Throughout this document, values are a machine-learned model's estimates of what the named functional would produce, not calculations or measurements. Some random noise has been added.

[ML-predicted HSE06] The pair stabilization energy (energy saved by combining two neutral defects into a neutral complex) for one S atom in an interstitial position in the first coordination shell of Sc at a site normally held by Zn in ZnSe (F-43m) is 2.6 eV.
The ML-predicted HSE06 pair binding energy for P occupying one O site in the first coordination shell of the C_i defect in Y2O3 (Ia-3) (remark: all defects neutral) is about 3.2 eV.
The pair binding energy that ML-predicted HSE06 assigns to a single Co interstitial in the first coordination shell of S on the Ge sublattice in germanium (remark: all defects neutral) is 1.4 eV.
Going by ML-predicted HSE06, the pair dissociation energy (energy needed to split the neutral pair into isolated neutral defects) for a vacancy on the Ti sublattice in the first coordination shell of a single Cl interstitial in tetragonal SrTiO3 should be 4.1 eV.
For reference, the ML-predicted r2SCAN+rVV10 interfacial work of separation (both surfaces relaxed, impurity retained by the one that binds it more strongly) for the Cu(001)/TaN-ended Ta2N(-12-11) (ε-Fe2N structure) interface after the addition of an amount of Cl equivalent to 0.50 ML (remark: this method has passed no lab check, and failed one on pairs that react) is about 0.47 J/m2.
As for the nearest-neighbour pair of the Li adatom and a single Pt adatom in monolayer MoSe2, the pairing energy (isolated neutral defects minus neutral pair, positive if bound) with ML-predicted HSE06 comes out at 1.5 eV.
Within ML-predicted HSE06, the pair binding strength (energy by which the neutral pair lies below its separate neutral constituents) for a defect pair in wurtzite AlN with substitutional Sn on the Al site next to Zr on the Al sublattice comes to 0.5 eV.
System: Zn substituting for Si at the junction of PtGe and Si(111) (remark: an idealized interface); functional: ML-predicted r2SCAN; segregation energy (best interface site versus semiconductor bulk, negative values favour pile-up): -1.53 eV.
The value we adopt for the ML-predicted r2SCAN interfacial dopant segregation energy of a single Mg atom replacing Si at the interface between amorphous Lu0.8Ti0.2O1.6 and Si(001) (remark: an idealized interface; a learned potential made the glass) is -1.3 eV.
For a pair of adjacent defects in ZnSe comprising Pt substituting for Zn and a single Bi atom replacing Se, the ML-predicted HSE06 binding energy (separated minus paired, all defects neutral) is about 2.5 eV.
Entry for the 1NN complex of the Hf interstitial with Re substituting for Ge in germanium: ML-predicted HSE06 pair stabilization energy (energy saved by combining two neutral defects into a neutral complex) = 2.2 eV.
